Values estimated by a neural network for known or invented materials (not calculations).

We ran ML-DFT (r2SCAN) on orthorhombic CaSi4Pt4Au in Fmm2, No. 42 and found that its ρλ product along the least favorable axis is 31.1 ×10⁻¹⁶ Ω m².
We ran ML-r²SCAN+rVV10 on monoclinic SrMn4Cu16Te21 in C2/m, No. 12 and found that its ρλ product along the least favorable axis is 84 ×10⁻¹⁶ Ω m².